crystal	symmetry	method	result
RhIn contact to Si(001)	-	ML-r²SCAN	specific interfacial energy -0.03 J m-2
Pt2CuGa	I4/mmm	ML-r²SCAN	G 71 GPa